Neural-network predictions (not simulated directly)

With ML-r²SCAN+rVV10 with HSE06 band edges, we obtain for N on S's site in Ga2TeS2 [I41md] (remark: further charges may be stable) a transition level above valence band (0/-1) of 0.8 eV.
With ML-r²SCAN+rVV10, we obtain for the KCl(100)/TcP3(100) interface (remark: this method failed a lab check) a work of separation of 0.3 J/m².
With ML-r²SCAN and HSE06, we obtain for Ag3Ca2F14 [P-1] an electronic permittivity of 3.4.
With ML-r²SCAN+rVV10 with HSE06 band edges, we obtain for P-4m2 AlInP2(100) [zincblende (110)] on P212121 GeF2(011) a valence offset (film less substrate) of 1.6 eV.
With ML-r²SCAN+rVV10, we obtain for the Cr_Mn–Mn_Cr double antisite in Cr2Ir4Mn [Fd-3m] (charge: 0) an energy to exchange two nearby atoms of 0.1 eV.
With ML-r²SCAN+rVV10, we obtain for amorphous Sb37Ge19Te44 (remark: a learned potential made the glass) a Young's modulus of 25 GPa.
With ML-r²SCAN+rVV10 with HSE06 band edges, we obtain for single-layer HfSe2 on a Cd(0001) electrode (remark: this method failed a lab check) an electron barrier of 0.2 eV.
Calculations on fluorite-type CaF2(111) with a Sc(0001) overlayer with ML-r²SCAN+rVV10 with HSE06 band edges yield an electron barrier of 2.0 eV.